Estimates, from a fitted model

MnS3I possesses an ML-estimated thermal conductivity of 2.08 W/mK.

La₀.₈₁₉Nb₀.₀₉₁Fe₄P₁₁.₉₇ possesses an ML-estimated κ_L of 11 W/mK.

Zr3SiC2 possesses an ML-estimated rigidity modulus of 121 GPa.

Ta1.96Zr0.04N possesses an ML-estimated formation enthalpy of -0.9 eV per atom.

diphosphorus trisulfide (P₂S₃) possesses an ML-estimated bandgap of 3.1 electron-volts.

ErTl(PS₃)₂ possesses an ML-estimated bandgap of 1.9 electron-volts.

SrGe₂Si₂ possesses an ML-estimated volume resistivity of 90 μΩ cm.

cubic CuRh₂ (Fd3̄m) possesses an ML-estimated Debye temperature Θ_D of 407 K.

CdMgSnSe4 possesses an ML-estimated bandgap of 1.6 electron-volts.

Cu₂Zn₀.₃₆Cd₀.₆₄SnS₄ possesses an ML-estimated bandgap of 1.3 electron-volts.

LaBr2.76I0.24 [P63/m] possesses an ML-estimated low-frequency dielectric constant of 9.

Li₂Cd₂O₃ possesses an ML-estimated rigidity modulus of 50 GPa.

HfRuGa possesses an ML-estimated Debye temperature Θ_D of 367 K.

AgMgInSe₃ possesses an ML-estimated Young's modulus E of 40.5 GPa.

Ti2AlC0.81N0.19 possesses an ML-estimated polycrystalline bulk modulus of 137 GPa.

Tm₃V₃O₁₁ possesses an ML-estimated bandgap of 1.9 electron-volts.